Provenance: each value below was estimated by a machine-learned model emulating the named method, and none was calculated or measured. Some random noise has been added.

Q: What is the ML-estimated HSE06 neutral-state binding energy for one S atom in an interstitial position and Bi at a site normally held by Ge side by side in SiGe (F-43m)? A: 0.4 eV.
ML-estimated r2SCAN predicts the segregation energy per dopant atom for one Pd atom in an interstitial position at the interface between Au (fcc) and Si(001) (remark: an idealized interface) to be -0.7 eV.
In the ML-estimated HSE06 description of the 1NN complex of Se occupying one O site with Ta at a site normally held by Si in HfSiO4, the pairing energy (isolated neutral defects minus neutral pair, positive if bound) is 0.3 eV.
ML-estimated r2SCAN+rVV10 predicts the relaxed interfacial work of separation for the interface between Zn(0001) and V-ended A15-type V3Si(111) containing an amount of N equivalent to 1/4 ML (remark: this method has passed no lab check, and failed one on pairs that react) to be 1.9 J/m².
System: the CuAu(101)-on-rock salt-type NaF(001) interface carrying C at a dose of 8.8e14 cm^-2 (remark: not checked against measurements); functional: ML-estimated r2SCAN; relaxed adhesion energy (work per area to split the interface, minimized over which surface keeps the impurity): 0.2 J/m².
When one Ba atom in place of a host Ce atom as a nearest neighbour of the V_O defect in CeO2 (Fm-3m) (remark: all defects neutral) is treated with ML-estimated HSE06, the pair binding energy is about 2.9 eV.
In this work, the relaxed separation work for an interface holding H at 1/3 monolayer coverage between Nb(110) and TiO2-ended cubic perovskite-type BaTiO3(001) (remark: this method failed a lab check: a work of adhesion's change between two substrates) at the ML-estimated r2SCAN+rVV10 level is 2.9 J/m².
The ML-estimated HSE06 functional places the binding energy for interstitial Fe directly beside the Ag-on-Zr substitution in ZrO2 (P21/c) (remark: all defects neutral) at 5.66 eV.
In the ML-estimated r2SCAN description of a single In atom replacing Si at an interface site in the Re2P/Si(001) stack (remark: an idealized interface), the energy of segregation (dopant at the optimal interface site minus dopant in the semiconductor) is about -1.96 eV.
Going by ML-estimated HSE06, the binding energy (neutral pair relative to its separate neutral parts, positive if bound) for an empty Se lattice site with Ru at a site normally held by Zn as its nearest neighbour in zinc-blende ZnSe should be 1.3 eV.
If you need the segregation energy (minimum dopant energy over interface sites minus its energy within the semiconductor) for In at a site normally held by Si where VRh3 meets Si(111) (remark: an idealized interface), ML-estimated r2SCAN gives about -1.1 eV.
When a single Al atom replacing Si and P at a site normally held by O in adjacent positions in the zircon, ZrSiO4 lattice (remark: all defects neutral) is treated with ML-estimated HSE06, the defect-defect binding energy is 1.57 eV.
As for the complex formed when an extra Nb atom between lattice sites joins a vacancy decorated with one Mg on adjacent substitutional sites in Ge (Fd-3m), the incremental binding energy (separate cluster and interstitial minus the combined complex, all neutral) with ML-estimated HSE06 comes out at 2.25 eV.
ML-estimated HSE06 | germanium with a single Mo atom replacing Ge sitting right next to the Mo-on-Ge substitution | neutral-pair binding energy | 1.9 eV
Checked the ML-estimated HSE06 interstitial binding energy (relative to the existing neutral cluster and a distant neutral interstitial, positive if bound) for a vacant site bordered by two As in substitutional positions in germanium with one Mn atom in an interstitial position attached and got 3.27 eV.
